Surrogate-model predictions

When vacancy-assisted Ta on Si sites (with V_Si) in the +2 charge state in SiC (4H) is calculated with ML-predicted r2SCAN, the activation energy for migration is 5.44 eV. We ran ML-HSE06 on an As atom occupying a Si site paired with the N vacancy in orthorhombic Si2N2O and found that its energy gain upon As_Si(+1) + v_N(0) → As_Si–v_N(+1) is 1.78 eV. We ran estimated HSE06 on the Be_Ga-N_i complex in wurtzite GaN (P63mc) (remark: shallow levels aren't counted) and found that its +2/+1 ionization level above the VBM is 0.87 eV. We ran ML-HSE06 on the Be_Hf-N_O complex in monoclinic HfO2 and found that its neutral complex dissociation energy is 3.31 eV. We ran ML-predicted r2SCAN on migration of interstitial Re in HfSiO4 (I41/amd) (zircon-type, charge +1) and found that its migration barrier is 1.51 eV. When a complex of substitutional I on the As site and the Fe-on-Ga substitution at nearest-neighbour separation in zinc-blende GaAs is calculated with estimated HSE06, the fixed-charge binding energy for Fe_Ga(-1) + I_As(+2) → Fe_Ga–I_As(+1) is 1 eV. When As_S–V_S pair in the 0 charge state in ZnS (F-43m) (zinc-blende) is calculated with ML-r2SCAN, the diffusion barrier is 2.21 eV. When H at an interstitial site immediately neighbouring a single Mn interstitial in diamond cubic Si is calculated with ML-HSE06, the charge-conserving binding energy for H_i(-1) + Mn_i(+1) → H_i–Mn_i(0) is 1.9 eV. When the Ca-on-Al substitution next to the Lu_Al substitutional defect in wurtzite AlN is calculated with surrogate HSE06, the binding energy for Ca_Al(+1) + Lu_Al(0) → Ca_Al–Lu_Al(+1) is 0.05 eV. We ran estimated HSE06 on the first-neighbour pair formed by the H interstitial and substitutional K on the Al site in α-Al2O3 (remark: shallow levels aren't counted) and found that its E(+1/0) − E_VBM is 1.32 eV. When Li in place of one Mo atom paired with P at a S site in bulk 2H-MoS2 is calculated with surrogate HSE06, the binding energy for E_F pinned at the valence band's top is 1.43 eV. When an interstitial Ni atom with a single Ag atom replacing Cd as its nearest neighbour in zinc-blende CdTe is calculated with ML-HSE06, the binding energy when E_F lies at the conduction band's bottom is 0.18 eV.